Machine-learning estimates, not calculations

crystal; functional; remark; result
P2/c Lu2WO6(001) on top of P2/c indium tantalate (110); ML-predicted r2SCAN+rVV10; -; separation work 2.7 J m⁻²
Pm-3m LaB6(111) on P63/mmc La(0001); ML-predicted r2SCAN+rVV10; -; separation work 2.2 J m⁻²
R-3m Sr3V2O8(01-12) on R-3 ZnPtF6(01-12); ML-predicted r2SCAN+rVV10; -; separation work 0.9 J m⁻²
P6/mmm YbSi2(10-11) on Pm-3m KMgH3(110); ML-predicted r2SCAN+rVV10; this method failed a lab check: work of separation; separation work 1.1 J m⁻²
lithium(110) deposited on sodium fluoride (001); ML-predicted r2SCAN+rVV10; this method failed a lab check: a work of adhesion's change between two substrates; ideal work of separation (W_sep) 0.5 J m⁻²
cerium(001) deposited on zinc metatitanate (0001); ML-predicted r2SCAN+rVV10; this method failed a lab check: a work of adhesion's change between two substrates; ideal work of separation (W_sep) 2.4 J m⁻²
I4/mmm Y2BiO2(101) on top of Pnma Pt3Ge2(101); ML-predicted r2SCAN+rVV10; -; separation work 1.6 J m⁻²
P63/mmc BN(0001) on Pnma BaSi2O5(100); ML-predicted r2SCAN+rVV10; -; separation work 0.3 J m⁻²